* LaMoCu4 in P-6m2: ML-DFT-r2SCAN lowest bulk plasmon energy 11.5 eV
* Sc5CuIn4 in P4/mmm: ML-DFT-r2SCAN lowest bulk plasmon energy 12.8 eV
* Au1 Bi1 Nb6 in No. 51: ML-DFT-r2SCAN lowest bulk plasmon energy 18.6 eV
* Co2 In1 La2 in No. 71: ML-DFT-r2SCAN lowest bulk plasmon energy 12.1 eV
* Al1 B4 Ru5 Sc1 in No. 1: ML-DFT-r2SCAN lowest bulk plasmon energy 21.6 eV
* C4 Nb1 Ti3 in No. 65: ML-DFT-r2SCAN lowest bulk plasmon energy 13.9 eV
* Mg1 Zn1 in No. 187: ML-DFT-r2SCAN lowest bulk plasmon energy 11.8 eV
* Mg2Ag6Ge in C2/m: ML-DFT-r2SCAN lowest bulk plasmon energy 9.1 eV